Estimates for ideal, clean interfaces

We ran ML-predicted r²SCAN+rVV10 on F-43m AlAs(100) on Fd-3m Co3O4(100) and found that its separation work is 3.25 J m-2.

We ran ML-predicted r²SCAN+rVV10 on a hexagonal Ru(0001)/cubic YPd3(111) stack and found that its separation work is 3.71 J m-2.

We ran ML-predicted r²SCAN+rVV10 on a hexagonal BaNiO3(10-10)/rhombohedral MgB9N(0001) stack and found that its separation work is 1.83 J m-2.

When a cubic Ta3Al2C(110)/cubic Mg2Sn(110) stack is calculated with ML-predicted r²SCAN+rVV10 (remark: this method failed a lab check: work of separation), the separation work is 2.14 J m-2.

We ran ML-predicted r²SCAN+rVV10 on a cubic NbN(100)/cubic Cu3TaS4(110) stack (remark: this method failed a lab check: work of separation) and found that its separation work is 1.04 J m-2.

When Fm-3m Ir2P(111) on F-43m BAs(110) is calculated with ML-predicted r²SCAN+rVV10 (remark: this method failed a lab check: work of separation), the separation work is 2.82 J m-2.

We ran ML-predicted r²SCAN+rVV10 on P63/mmc Ti(10-11) on Fm-3m K2Pt(110) (remark: this method failed a lab check: work of separation) and found that its separation work is 2.07 J m-2.

We ran ML-predicted r²SCAN+rVV10 on a B1 MgO(100)/hexagonal CrSi2(10-10) stack and found that its separation work is 1.03 J m-2.

When a NaCl-type GdSb(100)/hexagonal GdInO3(10-10) stack is calculated with ML-predicted r²SCAN+rVV10 (remark: this method failed a lab check: work of separation), the separation work is 1.2 J m-2.

We ran ML-predicted r²SCAN+rVV10 on a monoclinic Ta6S(001)/cubic VH2(111) stack and found that its separation work is 3.41 J m-2.

We ran ML-predicted r²SCAN+rVV10 on Fe(110) on YF3(001) (β-YF3 structure) (remark: this method failed a lab check: a work of adhesion's change between two substrates) and found that its ideal work of separation (W_sep) is 0.92 J m-2.

We ran ML-predicted r²SCAN+rVV10 on a body-centered cubic Mo(110)/orthorhombic YGe3(001) stack and found that its separation work is 3.44 J m-2.

When a tetragonal WSi2(001)/hexagonal ZnO(10-10) stack is calculated with ML-predicted r²SCAN+rVV10 (remark: this method failed a lab check: work of separation), the separation work is 2.41 J m-2.

When a cubic LaPd3(100)/cubic SrTiO3(100) stack is calculated with ML-predicted r²SCAN+rVV10 (remark: this method failed a lab check: work of separation), the separation work is 1.62 J m-2.

We ran ML-predicted r²SCAN+rVV10 on a tetragonal Ba2OTe(001)/cubic KCl(100) stack and found that its separation work is 0.22 J m-2.

When P63/mmc Zr3Al3C5(0001) on Fm-3m AcH2(111) is calculated with ML-predicted r²SCAN+rVV10, the separation work is 1.53 J m-2.

We ran ML-predicted r²SCAN+rVV10 on a rhombohedral BaTiO3(11-20)/cubic CuBr(110) stack and found that its separation work is 0.8 J m-2.

We ran ML-predicted r²SCAN+rVV10 on an orthorhombic PtSi(100)/hexagonal close-packed Lu(0001) stack and found that its separation work is 4.26 J m-2.

We ran ML-predicted r²SCAN+rVV10 on a tetragonal Sn(100)/hexagonal MnSb(10-10) stack and found that its separation work is 1.03 J m-2.

When a pyrochlore Gd2Ti2O7(110)/cubic CdS(110) stack is calculated with ML-predicted r²SCAN+rVV10, the separation work is 0.59 J m-2.

We ran ML-predicted r²SCAN+rVV10 on R-3c LaAlO3(11-20) on I4/mmm CsAuCl3(112) and found that its separation work is 0.75 J m-2.

We ran ML-predicted r²SCAN+rVV10 on a NaCl-type PaAs(100)/tetragonal Ba2ZnN2(101) stack (remark: this method failed a lab check: work of separation) and found that its separation work is 1.16 J m-2.

When a trigonal Ta2C(0001)/cubic AlP(100) stack is calculated with ML-predicted r²SCAN+rVV10 (remark: this method failed a lab check: work of separation), the separation work is 3.13 J m-2.

We ran ML-predicted r²SCAN+rVV10 on a tetragonal TiAl3(001)/cubic GaP(100) stack (remark: this method failed a lab check: work of separation) and found that its separation work is 2.88 J m-2.

When a hexagonal LaGa2(0001)/orthorhombic FeSi2(110) stack is calculated with ML-predicted r²SCAN+rVV10 (remark: this method failed a lab check: work of separation), the separation work is 2.74 J m-2.

We ran ML-predicted r²SCAN+rVV10 on a C49 HfGe2(010)/tetragonal BaTe2(101) stack (remark: this method failed a lab check: work of separation) and found that its separation work is 1.24 J m-2.

When C2/m Pt3Si(10-1) on Pnma LaAsTe(001) is calculated with ML-predicted r²SCAN+rVV10 (remark: this method failed a lab check: work of separation), the separation work is 1.81 J m-2.

When Pm-3m ErMg(110) on Pnma Co2Si(100) is calculated with ML-predicted r²SCAN+rVV10, the separation work is 3.88 J m-2.

When a hexagonal TaB2(10-11)/monoclinic BaBiO3(010) stack is calculated with ML-predicted r²SCAN+rVV10 (remark: this method failed a lab check: work of separation), the separation work is 2.5 J m-2.

We ran ML-predicted r²SCAN+rVV10 on a hexagonal Ti(0001)/orthorhombic TiGe2(001) stack and found that its separation work is 4.41 J m-2.

When a rutile-type RuO2(110)/tetragonal PtS(101) stack is calculated with ML-predicted r²SCAN+rVV10 (remark: this method failed a lab check: work of separation), the separation work is 1.2 J m-2.

We ran ML-predicted r²SCAN+rVV10 on a Tl(0001)/N-terminated tungsten carbide-type TaN(0001) stack (remark: this method has passed no lab check, and failed one on pairs that react) and found that its ideal work of separation (W_sep) is 1.61 J m-2.